Learned estimates of DFT results for real and hypothetical materials (not simulated directly)

1. K3Y(BO3)2 [P2_12_12, orthorhombic]: ML-r2SCAN shifted to the HSE06 gap n (E ∥ c, λ = 589 nm) 1.63
2. ZnNiP2S6 [P2/m, monoclinic]: ML-r2SCAN+rVV10 shifted to the HSE06 gap n (E ∥ c, λ = 589 nm) 2.40